Predictions of a model fitted to DFT for real and hypothetical materials.

ML-HSE06+SOC predicts that Ge0.90625Si0.09375/Si, pseudomorphic on Si0.59Ge0.41(001) (remark: this method failed a lab check) has a hole barrier from the first layer into the second of 0.75 eV.
ML-HSE06+SOC predicts that In0.375Al0.625As/Ge on InP(001) (remark: this method failed a lab check) has a hole barrier from the first layer into the second of -0.97 eV.
ML-HSE06+SOC gives Mg0.125Cd0.25Zn0.625O/Al0.875Ga0.125N on Mg0.125Zn0.875O(0001) (remark: this method failed a lab check) a hole barrier from the first layer into the second of 0.44 eV.
ML-HSE06+SOC gives Ga0.3125Al0.6875Sb/In0.125Al0.75Ga0.125As0.0625P0.0625Sb0.875, pseudomorphic on In0.3125Al0.6875Sb(001) (remark: this method failed a lab check) a hole barrier from the first layer into the second of 0.06 eV.